Neural-network predictions for real and hypothetical materials (not calculations)

Calculations on SiSeO [P2₁/c, No. 14] with ML-r2SCAN+rVV10 yield a lattice contribution to the thermal conductivity at 300 K (directional average, single isotope per element, r2SCAN + BTE) of 2.95 W/m·K.